ordered Mg2.5Zn2.5Cu [C2/m] / ML-r²SCAN / formation energy per atom: -0.07 eV/atom
SnPtO [R-3m] / ML-r²SCAN+rVV10 / estimated energy band gap: 0.00 eV
(11-20) As2Te3 surface [P6_3], from the bulk band edges / ML-r²SCAN+rVV10 / ionization energy: 5.03 eV
NaSbO3/LaAlO3 on Ba0.5Pb0.5TiO3(001) / an ML model of a dielectric-dependent hybrid with spin–orbit coupling (remark: this method failed a lab check) / barrier height for holes going from NaSbO3 to LaAlO3: -0.74 eV
6H hexagonal perovskite MoCr2Ba3O9 / ML-r²SCAN+U / electron effective mass: 3.1 mₑ
RhTiSr [P4/nmm] / ML-r²SCAN / B_0: 40.0 GPa
amorphous Ge18Si16Ga5Se29Te32 / ML-HSE06 (remark: a learned potential made the glass) / estimated electronic band gap ignoring tail states: 1.80 eV
AlZn2O2N [P6_3mc], temperature: 300 / ML-r²SCAN / average lattice thermal conductivity κ_L at 300 K without isotope scattering (Boltzmann transport equation, r2SCAN): 46 W/(m·K)
CaAg/c-BN(001) stack / ML-r²SCAN / interface energy per unit area: 3.29 J/m²
Ag2Te4O11 [P-1] / ML-r²SCAN / ε_s: 23.2
Sr3V2O3S4 [P63] / ML-r²SCAN / hole eff. mass: 3.3 mₑ
NiSr4O5 [C2] / ML-r²SCAN+U / estimated energy band gap: 2.54 eV
ErAs(100) on cubic CdSe(110), fit 2 / ML-r²SCAN+rVV10 (remark: this method failed a lab check) / interfacial work of separation: 0.64 J/m²
V3Sn/ZnO(0001) stack / ML-r²SCAN with HSE06 band edges (remark: this method failed a lab check) / Schottky barrier Φ_n: -0.72 eV
Ti3Bi4O12 [R-3] / ML-r²SCAN / mean linear CTE at 300 K: 9.7 ppm/°C
Pt(001) in contact with Y2Si2O7(110) (thortveitite type) / ML-r²SCAN+rVV10 with HSE06 band edges / Schottky barrier Φ_n: 3.18 eV
amorphous 38ZrO2–36ZnO–26GeO2 (mol%) / ML-r²SCAN+rVV10 (remark: a learned potential made the glass) / mass per unit volume: 5.20 g/cm3
single-layer ZrSe2/TaC(100) interface / ML-r²SCAN+rVV10 with HSE06 band edges (remark: this method failed a lab check) / Schottky barrier Φ_n: 0.23 eV
SrCa15NbAl7Si9O47 [P21/c], (010) surface, from the bulk band edges / ML-HSE06 / ionization energy: 7.55 eV
Sr3K4Br10 [I4/mmm] / ML-r²SCAN+rVV10 / hole eff. mass: 4.4 mₑ
amorphous 87Ga2O3–13Y2O3 (mol%) / an ML model of a learned potential / density (d): 4.40 g/cm3
Na3SbSe4 [I-43m] / ML-r²SCAN / estimated energy band gap: 1.43 eV
WMn2Ba4 [Immm], (112) surface / ML-r²SCAN / work function Φ: 2.34 eV
Zn2Sr3 [Immm] / ML-r²SCAN / B_0: 21.4 GPa
Al3Be2BO8 [P2_1/m] / ML-r²SCAN / hole eff. mass: 3.19 mₑ
Pd2Hf3N [Cmmm] / ML-r²SCAN / estimated energy band gap: 0.00 eV
Ge3ZrO8 [P-1], Al replacing Ge / ML-HSE06 (remark: further charges may be stable) / transition level ε(1-/0) measured from the VBM: 0.77 eV
amorphous Si69H23C8 (2.323 g/cm3) / ML-r²SCAN+rVV10 (remark: a learned potential made the glass) / Young's modulus E: 108 GPa
Sn [I41/amd], dilute Ga solute / ML-r²SCAN / enthalpy of dissolution of the solute from its elemental form: 0.26 eV
Sr3SiAgPt5 [P-6m2], (0001) surface / ML-PBEsol / work function Φ: 2.50 eV
SrCaTh2N4 [P21/c] / ML-r²SCANh (remark: without LO-TO splitting) / highest phonon wavenumber at q = 0 (without LO–TO splitting): 582 cm⁻¹
C5H9NS2 [P-1] / ML-GW (G0W0 from r²SCAN) / estimated energy band gap: 5.42 eV